Q: What does ML-DFT (r2SCAN) give for amorphous Se-Ge-Sb-In (28 at.% Ge, 13 at.% Sb and 12 at.% In, balance Se) (remark: a learned potential made the glass)?
A: The ε(0) is 25.4.

Q: What does ML-DFT (r2SCAN) give for amorphous Hf48Sc30Fe11Si11 oxide (remark: a learned potential made the glass)?
A: The ε(0) is 17.1.

Q: What does ML-DFT (r2SCAN) give for amorphous Sn-Ti-O (cation ratio Sn:Ti = 86:14) (remark: a learned potential made the glass)?
A: The ε(0) is 15.6.

Q: What does ML-DFT (r2SCAN) give for amorphous hafnium yttrium titanium oxide (Y/(Hf+Y+Ti) = 0.31, Ti/(Hf+Y+Ti) = 0.13) (remark: a learned potential made the glass)?
A: The ε(0) is 20.3.

Task: estimate the ML-DFT (r2SCAN) result for amorphous zinc tungsten silicon oxide (W/(Zn+W+Si) = 0.34, Si/(Zn+W+Si) = 0.2) (remark: a learned potential made the glass).
Answer: ε(0) 9.4

Q: What does ML-DFT (r2SCAN) give for amorphous Al51Mg19B17Si13 oxide (remark: a learned potential made the glass)?
A: The ε(0) is 7.14.

Task: estimate the ML-DFT (r2SCAN) result for amorphous Sc59Ta41 oxide (remark: a learned potential made the glass).
Answer: ε(0) 20.5

Task: estimate the ML-DFT (r2SCAN) result for amorphous gallium tin magnesium oxide (Sn/(Ga+Sn+Mg) = 0.32, Mg/(Ga+Sn+Mg) = 0.24) (remark: a learned potential made the glass).
Answer: ε(0) 12.6

Q: What does ML-DFT (r2SCAN) give for amorphous Ge48B22Pb20Na10 oxide (remark: a learned potential made the glass)?
A: The ε(0) is 9.1.

Task: estimate the ML-DFT (r2SCAN) result for amorphous Pd76Y20Zr4 oxide (remark: a learned potential made the glass).
Answer: ε(0) 16.2

Task: estimate the ML-DFT (r2SCAN) result for amorphous Y36La34Zr30 oxide (remark: a learned potential made the glass).
Answer: ε(0) 22.7

Task: estimate the ML-DFT (r2SCAN) result for amorphous aluminum silicon barium oxide (Si/(Al+Si+Ba) = 0.22, Ba/(Al+Si+Ba) = 0.22) (remark: a learned potential made the glass).
Answer: ε(0) 8.6

Q: What does ML-DFT (r2SCAN) give for amorphous silicon zirconium hafnium oxide (Si0.45Zr0.33Hf0.22O2) (remark: a learned potential made the glass)?
A: The ε(0) is 11.0.

Q: What does ML-DFT (r2SCAN) give for amorphous gallium silicon oxide (Ga0.76Si0.24O1.62) (remark: a learned potential made the glass)?
A: The ε(0) is 9.0.

Task: estimate the ML-DFT (r2SCAN) result for amorphous hafnium aluminum zirconium oxide (Al/(Hf+Al+Zr) = 0.15, Zr/(Hf+Al+Zr) = 0.14) (remark: a learned potential made the glass).
Answer: ε(0) 18.5

Task: estimate the ML-DFT (r2SCAN) result for amorphous Ga32Ge29Si22Sn17 oxide (remark: a learned potential made the glass).
Answer: ε(0) 8.3

Task: estimate the ML-DFT (r2SCAN) result for amorphous Si40Ba26Y17B17 oxide (remark: a learned potential made the glass).
Answer: ε(0) 9.5

Task: estimate the ML-DFT (r2SCAN) result for amorphous silicon hafnium oxide (Si0.71Hf0.29O2) (remark: a learned potential made the glass).
Answer: ε(0) 6.23

Task: estimate the ML-DFT (r2SCAN) result for amorphous SiBON (27.8 at.% Si, 10.3 at.% B, 44 at.% O and 18 at.% N) (remark: a learned potential made the glass).
Answer: ε(0) 4.63

Task: estimate the ML-DFT (r2SCAN) result for amorphous tungsten zirconium gallium oxide (Zr/(W+Zr+Ga) = 0.31, Ga/(W+Zr+Ga) = 0.3) (remark: a learned potential made the glass).
Answer: ε(0) 12.5

Q: What does ML-DFT (r2SCAN) give for amorphous aluminum lanthanum phosphorus oxide (Al0.85La0.09P0.06O1.56) (remark: a learned potential made the glass)?
A: The ε(0) is 9.6.

Task: estimate the ML-DFT (r2SCAN) result for amorphous silicon yttrium aluminum oxide (Y/(Si+Y+Al) = 0.18, Al/(Si+Y+Al) = 0.15) (remark: a learned potential made the glass).
Answer: ε(0) 6.43

Task: estimate the ML-DFT (r2SCAN) result for amorphous Ta80Ir12Ba8 oxide (remark: a learned potential made the glass).
Answer: ε(0) 18.5

Q: What does ML-DFT (r2SCAN) give for amorphous Si0.545C0.33N0.125:H (12 at.% H, ρ = 2.488 g/cm³) (remark: a learned potential made the glass)?
A: The ε(0) is 10.7.